Estimates for ideal, clean interfaces

Within ML-r²SCAN+rVV10, ScNi$_2$(110) (Fd-3m) on an Ag$_2$SO$_4$(011) (Fddd) substrate (remark: this method failed a lab check: work of separation) is found to have a W$_{sep}$ of 2.8 J m-2. Within ML-r²SCAN+rVV10, Li(111) (Im-3m) on a Mo$_2$GaC(0001) (P6$_3$/mmc) substrate is found to have a W$_{sep}$ of 2.6 J m-2. LiGa(111) (Fd-3m) on a VIr$_3$(100) (Pm-3m) substrate was studied in ML-r²SCAN+rVV10, where its W$_{sep}$ equals 3.4 J m-2. Within ML-r²SCAN+rVV10, Ti$_5$Si$_3$(0001) (P6$_3$/mcm) on a K$_3$OI(100) (Pm-3m) substrate (remark: this method failed a lab check: work of separation) is found to have a W$_{sep}$ of 1.9 J m-2. Within ML-r²SCAN+rVV10, Hf$_3$AlN(001) (Cmcm) on a Zr(0001) (P6$_3$/mmc) substrate is found to have a W$_{sep}$ of 3.9 J m-2. P42/mnm ZnF2(101) on P-3m1 MgO2H2(0001) was studied in ML-r²SCAN+rVV10, where its W$_{sep}$ equals 0.4 J m-2. AgBr(100) (Fm-3m) on a Li$_3$NbO$_4$(100) (I-43m) substrate was studied in ML-r²SCAN+rVV10, where its W$_{sep}$ equals 0.4 J m-2. Within ML-r²SCAN+rVV10, Sc$_2$O$_2$S(0001) (P6$_3$/mmc) on a CaMg$_2$Bi$_2$(0001) (P-3m1) substrate is found to have a W$_{sep}$ of 0.7 J m-2. Within ML-r²SCAN+rVV10, the Ta-terminated Ta$_2$N(10−11)/Li(110) interface (remark: this method has passed no lab check, and failed one on pairs that react) is found to have a W$_{sep}$ of 2.6 J m-2. Within ML-r²SCAN+rVV10, TaN(11-20) (P-62m) on a Nb$_2$AlC(0001) (P6$_3$/mmc) substrate is found to have a W$_{sep}$ of 4.7 J m-2. Within ML-r²SCAN+rVV10, TaN(100) (Fm-3m) on a RhSi(110) (P2$_1$3) substrate is found to have a W$_{sep}$ of 2.5 J m-2. Within ML-r²SCAN+rVV10, ErMg(110) (Pm-3m) on a VN(100) (Fm-3m) substrate is found to have a W$_{sep}$ of 2.5 J m-2. Within ML-r²SCAN+rVV10, the corundum-type Ga$_2$O$_3$(0001)/Ru(0001) interface (remark: this method failed a lab check: a work of adhesion's change between two substrates) is found to have a W$_{sep}$ of 1.6 J m-2. Er(0001) (P6$_3$/mmc) on a VTc(110) (Pm-3m) substrate was studied in ML-r²SCAN+rVV10, where its W$_{sep}$ equals 3.7 J m-2. MnSb(10-10) (P6$_3$/mmc) on a LaS(100) (Fm-3m) substrate was studied in ML-r²SCAN+rVV10, where its W$_{sep}$ equals 1.1 J m-2. Within ML-r²SCAN+rVV10, CuS(0001) (P6$_3$/mmc) on a NbAs(101) (I4$_1$md) substrate is found to have a W$_{sep}$ of 2.6 J m-2. Within ML-r²SCAN+rVV10, V$_3$Sb(110) (Pm-3n) on a HoAs(100) (Fm-3m) substrate is found to have a W$_{sep}$ of 2.7 J m-2. the Ca-terminated CaTiO$_3$(010)/Sr(111) interface was studied in ML-r²SCAN+rVV10 (remark: this method failed a lab check: a work of adhesion's change between two substrates), where its W$_{sep}$ equals 0.7 J m-2. Within ML-r²SCAN+rVV10, Imma MgB7(010) on Fm-3m SrF2(110) is found to have a W$_{sep}$ of 1.7 J m-2. P42/mnm Ti2N(111) on Immm Li2PdO2(001) was studied in ML-r²SCAN+rVV10 (remark: this method failed a lab check: work of separation), where its W$_{sep}$ equals 2.6 J m-2. Within ML-r²SCAN+rVV10, ZrSiO$_4$(110) (I4$_1$/amd) on an YNbO$_4$(010) (C2/c) substrate is found to have a W$_{sep}$ of 1 J m-2. Within ML-r²SCAN+rVV10, TbTe(100) (Fm-3m) on a LiGa(100) (Fd-3m) substrate is found to have a W$_{sep}$ of 1.1 J m-2. W$_2$C(111) (Pbcn) on an In(001) (I4/mmm) substrate was studied in ML-r²SCAN+rVV10, where its W$_{sep}$ equals 2.8 J m-2. Within ML-r²SCAN+rVV10, MnPt(001) (P4/mmm) on a Ge$_3$N$_4$(10-10) (P31c) substrate (remark: this method failed a lab check: work of separation) is found to have a W$_{sep}$ of 3 J m-2. Cr$_3$C$_2$(100) (Pnma) on a Co$_2$FeSi(100) (Fm-3m) substrate was studied in ML-r²SCAN+rVV10, where its W$_{sep}$ equals 5.2 J m-2. Within ML-r²SCAN+rVV10, Cmcm NiB(010) on R-3m LiPb(01-12) is found to have a W$_{sep}$ of 1.8 J m-2. Within ML-r²SCAN+rVV10, CuPd(110) on BeAl2O4(100) (olivine structure) (remark: this method failed a lab check: a work of adhesion's change between two substrates) is found to have a W$_{sep}$ of 1.6 J m-2. Within ML-r²SCAN+rVV10, HfW$_2$(111) (Fd-3m) on a LiPd(0001) (P-6m2) substrate is found to have a W$_{sep}$ of 4.4 J m-2. RuGe(100) (P2$_1$3) on a BiInO$_3$(100) (Pna2$_1$) substrate was studied in ML-r²SCAN+rVV10, where its W$_{sep}$ equals 1.2 J m-2. Within ML-r²SCAN+rVV10, Pm-3m CuAu3(100) on Pnma NiSi(001) is found to have a W$_{sep}$ of 2.9 J m-2. Within ML-r²SCAN+rVV10, Ta$_5$Si$_3$(110) (I4/mcm) on a Ti$_3$Al(0001) (P6$_3$/mmc) substrate is found to have a W$_{sep}$ of 4.4 J m-2. Within ML-r²SCAN+rVV10, HfS$_2$(0001) (P-3m1) on an InS(101) (Pnnm) substrate is found to have a W$_{sep}$ of 0.4 J m-2.